These calculated values have been blurred a little, so none is exact

1. 2H-WSe2 (space group P63/mmc), nearest-neighbour pair of a vacancy left by a missing Se atom and the Nb-on-W substitution: approximate HSE06 binding energy for E_F pinned at the conduction band's bottom 0 eV
2. monoclinic HfO2 (space group P21/c), substitutional Ta on the Hf sublattice beside In at a Hf site: approximate HSE06 Fermi-level-dependent binding energy at mid-gap 0.69 eV
3. diamond cubic Si, complex of Ga at a Si site and a P atom occupying a Si site: approximate HSE06 binding energy, neutral complex from neutral partners 2.4 eV
4. molybdenite (MoS2) (space group P63/mmc), substitutional carbon on the sulfur sublattice next to substitutional tantalum on the molybdenum sublattice: approximate HSE06 pair binding energy for a Fermi level at mid-gap -0.53 eV
5. α-quartz SiO2 (space group P3221), Ge on the Si site beside B substituting for Si: approximate HSE06 association energy for B_Si(0) + Ge_Si(0) → B_Si–Ge_Si(0) -0.38 eV
6. monoclinic ZrO2, Si substituting for Zr beside La on the Zr site: approximate HSE06 binding energy evaluated at mid-gap 0.42 eV
7. monoclinic Ga2O3, Ti_Ga-O_i pair: approximate HSE06 fixed-charge binding energy for Ti_Ga(+1) + O_i(+1) → Ti_Ga–O_i(+2) -0.35 eV
8. wurtzite GaN, nearest-neighbor pair of a Zn_Ga substitution and substitutional Sn on the Ga sublattice: approximate HSE06 binding energy (attraction positive) for Sn_Ga(+1) + Zn_Ga(-1) → Sn_Ga–Zn_Ga(0) 0.68 eV
9. 4H-SiC, Cl_C-O_i pair: approximate HSE06 binding energy (positive if they attract) (between neutral defects) 2.56 eV
10. beta-Si3N4, P_Si-Si_N pair: approximate HSE06 (remark: P_Si–Si_N(-1) can rearrange into a lower defect; P_Si–Si_N can rearrange into a lower defect) binding energy of the pair in charge state -1 5.08 eV
11. wurtzite ZnO, V_O-V_O pair: approximate HSE06 binding energy (positive if they attract) (Fermi level at the conduction band's bottom) -0.06 eV
12. Si2N2O (space group Cmc21), F on O's site next to P on Si's site: approximate HSE06 binding energy (positive if they attract) (F_O(-1) + P_Si(+1) → F_O–P_Si(0)) 2.26 eV
13. crystalline InGaZnO4, with Ga and Zn ordered in rows, F atom occupying an O site next to a H atom at an interstitial site: approximate HSE06 neutral-state association energy -0.17 eV
14. α-quartz GeO2 (space group P3121), N on the O sublattice immediately neighbouring the P-on-Ge substitution: approximate HSE06 binding energy for N_O(0) + P_Ge(+1) → N_O–P_Ge(+1) -0.3 eV
15. diamond-cubic Ge (space group Fd-3m), C on Ge's site next to interstitial Li: approximate HSE06 binding energy (positive if they attract) (between neutral defects) 0.04 eV
16. wurtzite AlN (space group P63mc), complex of substitutional Hf on the Al site and an empty Al lattice site at nearest-neighbour separation: approximate HSE06 (remark: v_Al can rearrange into a lower defect) fixed-charge binding energy (q = -2) 2.3 eV
17. MgO (space group Fm-3m), Ga in place of one Mg atom beside Al on the Mg site: approximate HSE06 neutral complex dissociation energy 1.44 eV
18. C (space group Fd-3m), Si on the C sublattice as a nearest neighbour of Mg substituting for C: approximate HSE06 pair binding energy for a Fermi level at mid-gap 2.12 eV